Estimates, from a fitted model

ML-estimated coefficient of linear thermal expansion [10⁻⁶/K]:
LuLi₃P₂O₈ (#147) = 12.7
Na0.99Fe0.51Ni0.49O2 (R-3m) = 11.1
Ir₀.₉Rh₀.₁ = 6.7
AlZr₂N = 7.8
Er3.04PdMg1.96 = 14.4
YbSi₆₆ = 3.0
FeMgGeO₄ = 7.3
Ru₀.₉₅W₀.₀₅ = 6.8